Estimated by a model fitted to DFT

At the ML-predicted HSE06 level, a single Mo atom replacing Si directly beside a single O atom replacing N in sinoite (Si2N2O) (remark: shallow levels aren't counted) shows a 0/-1 transition level relative to the CBM (downward) of 2.29 eV.
At the ML-estimated HSE06 level, substitutional K on the Al sublattice next to a vacancy on the Al site in theta-Al2O3 (remark: shallow levels aren't counted) shows a distance of the +2/+1 level below the conduction band of 6.31 eV.
At the estimated HSE06 level, a nearest-neighbor pair of a C_i interstitial and a Mo atom occupying a Ga site in β-Ga2O3 (C2/m) (remark: shallow levels aren't counted) shows a +4/+3 thermodynamic level below the CBM of 2.77 eV.
According to surrogate HSE06, the As_O-Mg_Ti complex in anatase TiO2 (I41/amd) (remark: shallow levels aren't counted) has a +3/+1 transition level relative to the CBM (downward) of 1.04 eV.
According to estimated HSE06, a Li atom at an interstitial site beside substitutional S on the Ge sublattice in zinc-blende SiGe (an ordered alloy) (remark: shallow levels aren't counted) has a transition level below conduction band (+3/+2) of 1.03 eV.
At the ML-predicted HSE06 level, the B_Ge-Fe_Ge pair in rutile GeO2 (P42/mnm) (remark: shallow levels aren't counted) shows an energy of the 0/-1 transition below the conduction band bottom of 2.54 eV.
At the ML-predicted HSE06 level, a complex of substitutional Mg on the Si sublattice and a H interstitial in diamond cubic Si (Fd-3m) (remark: shallow levels aren't counted) shows an energy of the +1/0 transition below the conduction band bottom of 0.96 eV.
At the ML-HSE06 level, Hf occupying one Zr site in the first coordination shell of one Co atom in an interstitial position in monoclinic ZrO2 (remark: shallow levels aren't counted) shows a 0/-1 transition level relative to the CBM (downward) of 0.4 eV.
At the ML-predicted HSE06 level, the nearest-neighbour pair of S at a site normally held by O and the P_Si substitutional defect in α-quartz SiO2 (remark: shallow levels aren't counted) shows a transition level below conduction band (+1/-1) of 2.23 eV.
According to ML-estimated HSE06, F substituting for O next to an interstitial vanadium atom in zinc oxide (ZnO) (remark: shallow levels aren't counted) has a (4+/3+) CTL below the CBM of 1.75 eV.
At the estimated HSE06 level, the Ga_O substitutional defect directly beside a single S atom replacing O in tetragonal rutile SnO2 (remark: shallow levels aren't counted) shows a charge transition level (+7/+5) below the conduction band minimum of 2.5 eV.
According to surrogate HSE06, the Cl-on-N substitution adjacent to substitutional Be on the B site in h-BN (P63/mmc) (remark: shallow levels aren't counted) has a charge transition level (0/-1) below the conduction band minimum of 0.77 eV.